Values estimated by a neural network for possibly hypothetical materials (not first-principles results)

Calculations on a neutral O vacancy in SrZn2(AsO4)2 [P21/c] (O-rich) with ML-DFT-r2SCAN yield an energy of formation of 2.51 eV.
With ML-DFT-r2SCAN, we obtain for a neutral N vacancy in CdZrN2 [C2/m] (N-rich) an energy of formation of 1.92 eV.
With ML-DFT-r2SCAN, we obtain for a neutral Ga vacancy defect in cubic GaAl [No. 221] (Ga-rich) an energy of formation of -0.17 eV.
With ML-DFT-r2SCAN, we obtain for a neutral Al vacancy defect in cubic Au3Co2Al18 [No. 227] (Al-rich) an energy of formation of 0.58 eV.